compound, symmetry, case, method, remark, result
Bi4Sb3P9O24, P21, -, ML-r2SCAN+rVV10, -, CBM effective mass 2.24 m₀
a-Hf21As14Te65, -, -, ML-r2SCAN with HSE06's shift, a learned potential made the glass; this method failed a lab check, estimated Tauc optical gap 1.01 eV
Mg2Pd4AuBi, R-3m, -, ML-r2SCAN, -, bulk modulus 118 GPa
K2RuONCl5, Pnma, -, ML-r2SCAN, -, CBM effective mass 6.0 m₀
Tm3In, P63/mmc, -, ML-r2SCAN, -, bulk resistivity at room temperature 60 μΩ·cm
GaAs0.8125P0.1875/GaAs0.875Sb0.125 interface on a (001) AlAs0.9375Sb0.0625 substrate, -, -, ML-HSE06 with spin–orbit coupling, this method failed a lab check, conduction band lineup (second layer measured from the first layer) -0.14 eV
a-Y0.8Hf0.2O1.6/SiGe interface, -, -, ML-r2SCAN with hybrid band edges, a learned potential made the glass; this method failed a lab check, ΔEc (insulator relative to the semiconductor) 2.02 eV
amorphous 71.8SiO2-17.6Al2O3-10.6SrO (mol%), -, -, ML-r2SCAN, a learned potential made the glass, estimated electronic band gap taking tail states into account 4.56 eV
a-Si53Ge7Se40, -, -, ML-r2SCAN+D3, a learned potential made the glass, estimated bandgap without tail states 1.72 eV
Te, P63/mmc, dilute Mo solute, ML-r2SCAN+rVV10, -, heat of solution with respect to the pure elemental solute 0.67 eV
(0001)-oriented Ca3(NbO4)2 surface, R-3, -, ML-r2SCAN, -, E_vac − E_VBM 5.11 eV
Ge2Sb2Te5(0001) grown on K2SO4(100), -, -, ML-r2SCAN+rVV10 with HSE06 band edges, -, valence band lineup (film measured from the substrate) 2.07 eV
Sr2BiSbS5, Cmc21, -, ML-r2SCAN+rVV10, -, bulk modulus 46.7 GPa
(101)-oriented Zn3Be2O5 surface, P21, -, ML-r2SCAN, -, surface energy γ 1.16 J m-2
Pb2Ga2S5, Pmmn, -, ML-r2SCAN, without LO-TO splitting, highest-frequency Γ mode without LO–TO splitting 386 cm⁻¹
BaNbReO7, R-3, -, ML-r2SCAN, -, hole eff. mass 5.6 m₀
Fe(110) deposited on delafossite-type CuAlO2(01−12), -, -, ML-r2SCAN+rVV10, this method failed a lab check, ideal work of separation 1.80 J m-2
(010)-oriented NbCrN2 surface, Pnma, -, ML-PBEsol, -, vacuum work function 3.81 eV
Fm-3m PbSe(110) on P63/mmc MoTe2(0001), -, -, ML-r2SCAN+rVV10 with HSE06 band edges, -, valence band lineup (film measured from the substrate) 0.46 eV
WN(10-10) on a BaZrO3(100) substrate, -, -, ML-r2SCAN+rVV10 with HSE06 band edges, this method failed a lab check, electron Schottky barrier 1.29 eV
Ca8PdO9, C2/c, -, ML-HSE06, -, estimated energy gap 3.04 eV
(11-20)-oriented RbTbK3 surface, P63/mmc, -, ML-r2SCAN+rVV10, -, vacuum work function 2.29 eV
TeClF3, P41, -, ML-HSE06, -, estimated energy gap 5.17 eV
SnSe, P21/m, -, ML-r2SCAN+rVV10, -, formation energy from the elements -0.47 eV atom⁻¹
amorphous As69Sc31 oxide, -, -, ML-r2SCAN, a learned potential made the glass, energy of formation -2.36 eV atom⁻¹
LiAlSi2O6, C2/c, B on Si's site, ML-r2SCAN with HSE06 band edges, further charges may be stable, transition level ε(−1/0) measured from the VBM 1.90 eV
Zn3Al10TiO20, C2/m, -, "ML-r2SCAN, quasi-harmonic to first order", -, r²SCAN orientation-averaged coefficient of linear thermal expansion at 300 K 5.0 10⁻⁶/K
(101)-oriented Sr2TiSiO6 surface, P4/mmm, -, ML-r2SCAN, -, E_vac − E_VBM 5.53 eV
CrWO(PO4), Pnma, "(010) face, from the bulk band edges", ML-r2SCAN+U, -, E_vac − E_VBM 5.37 eV
Sr3SnTe4, P4/mmm, -, ML-r2SCAN+rVV10, -, hole eff. mass 0.166 m₀
Na2SrP2Se6·8H2O, C2/c, -, ML-r2SCAN+rVV10, -, estimated energy gap 2.79 eV
Ca2ScPt2, R3m, -, ML-r2SCAN, -, estimated energy gap 0.00 eV